Estimates for ideal, clean interfaces

Im-3m Ta(100) on I-4 Ni3P(110) by ML-predicted r2SCAN+rVV10 → W<sub>sep</sub> 4.33 J/m^2
cubic GaP(100)/rhombohedral NaLuS<sub>2</sub>(10-14) stack by ML-predicted r2SCAN+rVV10 → W<sub>sep</sub> 0.88 J/m^2
hexagonal Ti<sub>2</sub>GaC(0001)/tetragonal Ni<sub>2</sub>B(110) stack by ML-predicted r2SCAN+rVV10 → W<sub>sep</sub> 4.9 J/m^2
cubic SrTiO<sub>3</sub>(110)/tetragonal BaSrTi<sub>2</sub>O<sub>6</sub>(100) [perovskite (110)] stack by ML-predicted r2SCAN+rVV10 → W<sub>sep</sub> 2.87 J/m^2